Learned estimates of DFT results for known or invented materials (not simulated directly).

1. non-crystalline Pd–Si–B–C (23 at.% Pd, 12 at.% Si, 9 at.% B and 56 at.% C): ML-DFT-r2SCAN (remark: a learned potential made the glass; the modulus is about 15% above a fully relaxed glass's) E 124 GPa
2. Cu₆Sn₅ (110) [C2/c] deposited on AlInN₂ (100) [Pmc2₁] [wurtzite (11-20)]: ML-r2SCAN+rVV10 (remark: this method failed a lab check) ideal work of separation (W_sep) 1.8 J/m²
3. Ga8BiSb7 (space group F-43m), (110) surface, from the bulk band edges: ML-r2SCAN+rVV10 E_vac − E_VBM 4.6 eV
4. fcc nickel, Ge at infinite dilution: ML-DFT-r2SCAN enthalpy of solution from the pure element -0.8 eV
5. Pd₂IrRe₂Cr (space group P6̄m2), (202̄1) slab: ML-DFT-r2SCAN meta-GGA (r2SCAN) adsorption energy for *H -0.8 eV
6. MgAg₂I₈ (space group P2₁/c), temp. 300 K: ML-DFT-r2SCAN isotopically pure κ_ph 0.31 W m⁻¹ K⁻¹
7. PdTe₂/monolayer HfSe₂: ML-r2SCAN+rVV10 unrelaxed work of separation W_sep 0.3 J/m²
8. amorphous Zr87Ta9Co4 oxide: ML-r2SCAN+rVV10 (remark: a learned potential made the glass) mass density ρ_m 5.8 g/cm³
9. Gd2Pt3InGa4 (space group Cmc21): ML-DFT-r2SCAN B_0 119 GPa
10. LiTi2(SbO4)3 (space group R-3c): ML-DFT-HSE06 ε_inf 4.0
11. RhGeSe₃ (space group P2/m): ML-r2SCAN+rVV10 E_form -0.4 eV atom⁻¹
12. NiGe (001) [Pnma]/Sn₂S₃ (001) [Pnma] interface: ML-r2SCAN+rVV10 with HSE06 band edges (remark: this method failed a lab check) n-type Schottky barrier height 0.4 eV
13. Ir(111) on NaF(110) (rock salt structure): ML-r2SCAN+rVV10 (remark: this method failed a lab check) separation work 0.6 J/m²
14. CuPt₆Li₂ (space group P3̄1m): ML-DFT-PBEsol bulk resistivity at room temperature 12 μΩ·cm
15. Sc₃AsO₆ (space group P2₁/c), neutral oxygen vacancy (V_O), O-rich: ML-DFT-r2SCAN E_form 4.4 eV
16. YbZnBi (space group F-43m): ML-r2SCAN+rVV10 predicted band gap E_g 0.0 eV
17. Er5Si3 on AlGaSb2(001): ML-DFT-r2SCAN interfacial energy per unit area (γ_int) -0.2 J/m²
18. amorphous Ge23Se52S25: ML-r2SCAN with HSE06's shift (remark: a learned potential made the glass; this method failed a lab check) predicted Tauc gap 1.9 eV
19. IrCoLuB₂ (space group I4/mmm): ML-DFT-r2SCAN E_form -0.7 eV atom⁻¹
20. HgGdCsS₃ (space group Cmcm): ML-r2SCAN+rVV10 electron effective mass 0.4 mₑ
21. ZrCa₄O₆ (space group R3̄c), calcium vacancy (V_Ca): ML-r2SCAN with HSE06 band edges (remark: further charges may be stable) (0/-) thermodynamic transition level above the valence band edge 0.9 eV
22. Ga₃YN₄ (space group P6₃/mmc), (202̄1) slab, from the bulk band edges: ML-DFT-HSE06 E_vac − E_VBM 4.9 eV
23. niobium diantimonide (NbSb₂) (space group I4/mcm): ML-PBEsol+SOC bulk resistivity at room temperature 48 μΩ·cm
24. non-crystalline Sn₀.₃₂In₀.₂₇La₀.₂₈W₀.₁₃Ox: ML-DFT-r2SCAN (remark: a learned potential made the glass) ε_s 18
25. Cd₉Mg₃K₈Te₄S₁₂ (space group Pc): ML-DFT-HSE06 predicted band gap E_g 2.4 eV
26. Ta₅S₈ (space group C2/m), (111̄) slab: ML-r2SCAN+rVV10 γ_surf 0.6 J/m²
27. non-crystalline Ga-Si-O-N (cation ratio Ga:Si = 75:25, N/(N+O) = 0.34): ML-DFT-r2SCAN (remark: a learned potential made the glass) form. energy -1.9 eV atom⁻¹
28. Zn₄PbSe₅ (space group P3m1): ML-r2SCAN+rVV10 (remark: without LO-TO splitting) top zone-centre optical mode 230 cm⁻¹
29. Co₉NdSi₄ (space group I4/mcm), (112) slab: ML-DFT-r2SCAN E_vac − E_F 4.0 eV
30. Ca2BiO2(PO4) (space group Cmc21), (010) surface: ML-DFT-r2SCAN E_vac − E_VBM 6.3 eV
31. Be₂Si₂AsP₃ (space group C2): ML-DFT-HSE06 predicted band gap E_g 1.7 eV
32. Sn(100) on Nb2C(0001) (anti-CdI2 structure): ML-r2SCAN+rVV10 (remark: this method failed a lab check) separation work 3.3 J/m²